Estimates for ideal, clean interfaces

PtGe(101)/YGe(010) interface / ML-estimated r2SCAN+rVV10 / separation work: 2.5 J m-2
VN(100)/ZrSi2(021) interface / ML-estimated r2SCAN+rVV10 / separation work: 1.5 J m-2
MgAu(111)/Cu2HgSiSe4(010) interface / ML-estimated r2SCAN+rVV10 (remark: this method failed a lab check: work of separation) / separation work: 0.9 J m-2
P63/mmc Cd(10-10) on Fm-3m ZrO2(111) / ML-estimated r2SCAN+rVV10 (remark: this method failed a lab check: work of separation) / separation work: 0.5 J m-2
RbBr(100)/Gd2Ti2O7(100) interface / ML-estimated r2SCAN+rVV10 / separation work: 0.7 J m-2
NaN3(11-20)/InGaO3(0001) interface / ML-estimated r2SCAN+rVV10 / separation work: 0.5 J m-2
Ta(100)/LaPb3(100) interface / ML-estimated r2SCAN+rVV10 / separation work: 2.2 J m-2
Ta2C(0001)/Re(10-11) interface / ML-estimated r2SCAN+rVV10 / separation work: 6.4 J m-2